ML estimates for real and hypothetical materials (not calculations).

Crystal & Symmetry & Case & Functional & Result \\
\hline
intermetallic Mn8Ga & I4/mmm, No. 139 & - & ML-r²SCAN & lowest bulk plasmon energy 14.9 eV \\
silver indium oxide AgIn5O8 & P-42m, No. 111 & - & ML-r2SCAN+rVV10 & cohesive energy 4.39 eV per atom \\
titanium calcium ruthenium silicide TiCaRu2Si2 & P4mm, No. 99 & - & ML-r²SCAN & CIELAB lightness 74.7 \\
Zr3Si2Pd2Rh & Cm, No. 8 & - & ML-r²SCAN & cohesive energy 5.97 eV per atom \\
calcium iron osmium oxide CaFeOsO6 & P312, No. 149 & - & ML-r2SCAN+U & phonon band centre 365 cm⁻¹ \\
Li6Si3Pb3W2Se16 & C2/c, No. 15 & at a temperature of 300 K & ML-r²SCAN & percentage contribution of tunneling to thermal conductivity 36.7 \\
gallium vanadium fluoride GaVF6 & R-3, No. 148 & at a temperature of 300 K & ML-r2SCAN+U & percentage contribution of tunneling to thermal conductivity 4.5 \\
cesium iron gold sulfide Cs2FeAuS4 & Fddd, No. 70 & - & ML-r2SCAN+rVV10 & density of states effective mass of holes 4.5 m0 \\